Estimated by a model fitted to DFT

Formula; Functional; Remark; Work of separation [J/m²]
hexagonal Nb4AlC3(0001) on top of cubic BaO(100); ML-r2SCAN+rVV10; this method failed a lab check: work of separation; 1.1
tetragonal Ta3B2(110) on top of cubic Mg2Si(110); ML-r2SCAN+rVV10; this method failed a lab check: work of separation; 3.1
orthorhombic Ag2SO4(011) on top of cubic CdS(110); ML-r2SCAN+rVV10; -; 0.9
hexagonal Zr5Al3C(10-10) on top of cubic YPt3(110); ML-r2SCAN+rVV10; -; 4.8
Pmmn Cu3Sn(001) on P-3m1 La2O3(0001); ML-r2SCAN+rVV10; this method failed a lab check: work of separation; 0.6
rhombohedral MoB2(10-14) on top of tetragonal Fe2B(101); ML-r2SCAN+rVV10; -; 3.8
trigonal SiTe2(0001) on top of tetragonal TaP(001); ML-r2SCAN+rVV10; -; 3.5
cubic YMg(111) on top of cubic LaPt2(111); ML-r2SCAN+rVV10; -; 3.2
cubic MgPd(100) on top of cubic YZn(100); ML-r2SCAN+rVV10; -; 3.6
tetragonal ZnF2(101) on top of orthorhombic YScO3(110); ML-r2SCAN+rVV10; -; 2
P-62m TaN(10-10) on P2/c Lu2WO6(100); ML-r2SCAN+rVV10; this method failed a lab check: work of separation; 2.6
cubic VRh3(110) on top of hexagonal LaCu2(10-11); ML-r2SCAN+rVV10; -; 3.6
tetragonal Pd4Se(001) on top of cubic ZrRu(100); ML-r2SCAN+rVV10; -; 5
tetragonal ThCl4(100) on top of hexagonal CaP(10-10); ML-r2SCAN+rVV10; -; 0.7
Cmcm SnSe(010) on Fm-3m NaBr(110); ML-r2SCAN+rVV10; -; 0.3
WSi2(110) with a Ca(111) overlayer; ML-r2SCAN+rVV10; this method has passed no lab check, and failed one on pairs that react; 2.2
Pm-3m YbHg(100) on Cmc21 WP2(010); ML-r2SCAN+rVV10; -; 2.6
hexagonal NbB2(10-11) on top of orthorhombic FeSe2(001); ML-r2SCAN+rVV10; this method failed a lab check: work of separation; 1.7
cubic MgAu(100) on top of orthorhombic Rb2S5(001); ML-r2SCAN+rVV10; this method failed a lab check: work of separation; 1.9
Zr-terminated CaZrO3(010) with a Pb(111) overlayer; ML-r2SCAN+rVV10; this method failed a lab check: a work of adhesion's change between two substrates; 0.6
tetragonal AlInAs2(100) [zincblende (110)] on top of tetragonal MgH2(101); ML-r2SCAN+rVV10; -; 1
tetragonal CuMnAs(001) on top of cubic AlP(110); ML-r2SCAN+rVV10; this method failed a lab check: work of separation; 1.8
P-6m2 WN(10-10) on P63/mmc MgMoN2(0001); ML-r2SCAN+rVV10; this method failed a lab check: work of separation; 2.3
Pm-3m TmIn3(111) on I4/mcm Ni2B(101); ML-r2SCAN+rVV10; -; 3.1
Cmcm TiSi2(010) on Fm-3m Pb(100); ML-r2SCAN+rVV10; -; 1.6
Pna21 ZnCl2(010) on F-43m BP(110); ML-r2SCAN+rVV10; -; 0.6
P63/mmc La(0001) on I4/mmm Na3PaF8(110); ML-r2SCAN+rVV10; this method failed a lab check: work of separation; 1
cubic Ac(110) on top of orthorhombic ScGe(010); ML-r2SCAN+rVV10; -; 1.6
quartz-structured GeO2(0001) with a Ta(110) overlayer; ML-r2SCAN+rVV10; this method failed a lab check: a work of adhesion's change between two substrates; 2.1
hexagonal Ru2B3(10-12) on top of hexagonal NbN(10-10); ML-r2SCAN+rVV10; -; 3
cubic YPt3(110) on top of orthorhombic Ba3P4(010); ML-r2SCAN+rVV10; this method failed a lab check: work of separation; 2.8
P63/mmc PdTe(0001) on I4/m Ti5Te4(100); ML-r2SCAN+rVV10; -; 1.1